Machine-learning estimates, not calculations

## RuAl2(001) grown on SnSe(100) [Pnma]
ML-predicted r2SCAN+rVV10 results
work of separation: 1.17 J m⁻²

## Im-3m Ir3Ge7(110) on I4/mcm Mo5Ge3(110)
ML-predicted r2SCAN+rVV10 results
work of separation: 3.25 J m⁻²

## Ga(010) on brookite-type TiO2(001)
ML-predicted r2SCAN+rVV10 results
remark: this method failed a lab check: a work of adhesion's change between two substrates
work of separation: 0.75 J m⁻²

## Fd-3m LaPt2(110) on P63/mcm Zr5Si3(10-10)
ML-predicted r2SCAN+rVV10 results
work of separation: 3.97 J m⁻²

## Pm-3m ZrRh3(111) on Pnma SnSe(100)
ML-predicted r2SCAN+rVV10 results
remark: this method failed a lab check: work of separation
work of separation: 2.05 J m⁻²

## I4/mmm TiH2(112) on P4/nmm PbClF(001)
ML-predicted r2SCAN+rVV10 results
remark: this method failed a lab check: work of separation
work of separation: 0.61 J m⁻²

## Fm-3m Pd(110) on P63/m Nb3S4(10-10)
ML-predicted r2SCAN+rVV10 results
work of separation: 2.34 J m⁻²

## Re(0001) on N-terminated Ta2N(0001)
ML-predicted r2SCAN+rVV10 results
remark: this method has passed no lab check, and failed one on pairs that react
work of separation: 3.58 J m⁻²

## monoclinic Ga2O3(100) grown on KN3(001)
ML-predicted r2SCAN+rVV10 results
work of separation: 0.4 J m⁻²

## Nb2Se(100) grown on Pt3Si(11-1)
ML-predicted r2SCAN+rVV10 results
work of separation: 2.54 J m⁻²

## CoSn2(101) grown on Ta5B6(010)
ML-predicted r2SCAN+rVV10 results
work of separation: 3.22 J m⁻²

## Bi2Te3(0001) grown on GdTaO4(001)
ML-predicted r2SCAN+rVV10 results
work of separation: 0.3 J m⁻²